Rough figures, taken from calculations and perturbed at random

{"compound": "HfO2", "space_group": "Pca21", "system": "+1 state of interstitial Ag, polar orthorhombic", "method": "approximate r2SCAN", "migration barrier (along [0 0 1]) [eV]": 1.26}
{"compound": "4H-SiC", "system": "Ti-on-Si substitution and H at an interstitial site side by side", "method": "approximate HSE06", "binding energy of the neutral pair [eV]": 1.3}